Properties predicted by machine learning for real and hypothetical materials

With ML-r2SCAN+rVV10 with HSE06 band edges, we obtain for a RbCaF3(100) (Pm-3m)/Al5C3N(0001) (P63/mmc) junction a valence band lineup (RbCaF3 measured from Al5C3N) of -5.37 eV. With ML-r2SCAN+rVV10 with HSE06 band edges, we obtain for a LaYO3(100) (Pnma)/Ag3PS4(110) (Pmn21) junction a valence band lineup (LaYO3 measured from Ag3PS4) of -1.13 eV. With ML-r2SCAN+rVV10 with HSE06 band edges, we obtain for an Al5C3N(0001) (P63/mmc)/ScF3(110) (Pm-3m) junction a valence band lineup (Al5C3N measured from ScF3) of 6.03 eV. Calculations on an AlInAs2(112) (P-4m2) [zincblende (110)]/HfGeTe4(010) (Cmc21) junction, coincidence cell 2 with ML-r2SCAN+rVV10 with HSE06 band edges yield a valence band lineup (AlInAs2 measured from HfGeTe4) of -0.39 eV. With ML-r2SCAN+rVV10 with HSE06 band edges, we obtain for R-3m BaSiF6(10-10) on P43212 ZnP2(001) a valence band lineup (BaSiF6 measured from ZnP2) of -5.59 eV. Calculations on P-43n Ag3PO4(100) on I-42d CuBSe2(101) with ML-r2SCAN+rVV10 with HSE06 band edges yield a valence band lineup (Ag3PO4 measured from CuBSe2) of -0.98 eV. Calculations on a Pb2ZrTiO6(100) (I4mm) [perovskite (110)]/SrS(100) (Fm-3m) junction with ML-r2SCAN+rVV10 with HSE06 band edges yield a valence band lineup (Pb2ZrTiO6 measured from SrS) of -0.49 eV. Calculations on a BaSe3(100) (P-421m)/La2O3(0001) (P-3m1) junction, coincidence cell 3 with ML-r2SCAN+rVV10 with HSE06 band edges yield a valence band lineup (BaSe3 measured from La2O3) of 1.16 eV. Calculations on I41/a SrMoO4(001) on C2/c Ta2O5(100) with ML-r2SCAN+rVV10 with HSE06 band edges yield a valence band lineup (SrMoO4 measured from Ta2O5) of -0.56 eV. Calculations on a Ge2Sb2Te5(0001) (P-3m1)/Dy2O3(110) (Ia-3) junction with ML-r2SCAN+rVV10 with HSE06 band edges (remark: 4f levels left out) yield a valence band lineup (Ge2Sb2Te5 measured from Dy2O3) of 1.77 eV. With ML-r2SCAN+rVV10 with HSE06 band edges, we obtain for P4/nmm SnO(001) on Pm-3m TlBr(100) a valence band lineup (SnO measured from TlBr) of 0.89 eV. Calculations on a MgMoO4(010) (C2/m)/Sm2O2S(01-11) (P-3m1) junction with ML-r2SCAN+rVV10 with HSE06 band edges (remark: 4f levels left out) yield a valence band lineup (MgMoO4 measured from Sm2O2S) of -1.94 eV. Calculations on a NbFeSb(110) (F-43m)/YPO4(110) (I41/amd) junction with ML-r2SCAN+rVV10 with HSE06 band edges yield a valence band lineup (NbFeSb measured from YPO4) of 4.46 eV. With ML-r2SCAN+rVV10 with HSE06 band edges, we obtain for a PrSF(001) (P4/nmm)/OsAl2(001) (I4/mmm) junction, coincidence cell 2 (remark: 4f levels left out) a valence band lineup (PrSF measured from OsAl2) of -1.80 eV. With ML-r2SCAN+rVV10 with HSE06 band edges, we obtain for a LaCuO2(01-12) (R-3m)/NdSF(001) (P4/nmm) junction (remark: 4f levels left out) a valence band lineup (LaCuO2 measured from NdSF) of 0.13 eV. With ML-r2SCAN+rVV10 with HSE06 band edges, we obtain for a BeF2(10-11) (P3121)/CdSe(110) (F-43m) junction a valence band lineup (BeF2 measured from CdSe) of -5.68 eV.